Estimates, from a fitted model

Columns: ML-estimated band gap [eV]; ML-estimated energy of formation [eV/atom]; ML-estimated mean atomic volume [Å³]
BaAsSe₃ = 1.76, -1.08, 29
ZnAl₀.₃In₁.₇O₄ = 3.33, -2.06, 12.2
Al₂SeO₂ = 3.89, -2.66, 14.7
Zr₀.₁₈Ti₀.₈₂S₂ = 0.77, -1.49, 19.8
P6₃mc Al₀.₉₇Y₀.₀₃N = 5.82, -1.63, 10.6
scandium digermanate (Sc₂Ge₂O₇) = 5.55, -2.87, 12.1
TiSc₁.₉₄Yb₀.₀₆O₅ = 3.93, -3.68, 12.5
PrSi₃H₃O₆ = 6.47, -2.37, 13.2
CsSmZnTe₂.₉₇S₀.₀₃ = 1.73, -1.27, 36
CsAsSe₄ = 1.81, -0.51, 33
BaZnGe₀.₈Sn₀.₂Se₄ = 2.38, -1.11, 29
CaZrO₀.₂S₂.₈ = 2.23, -2.13, 21
Cs3Tm3Zn3Sb4Se15 = 1.70, -1.09, 29
Pr0.6TlBi0.4SeS = 1.04, -1.04, 28
Al₆Sn₃Ge₅Te₄S₁₈ = 2.13, -0.71, 26
R3m Zn0.59Hg0.41Te = 0.79, -0.39, 30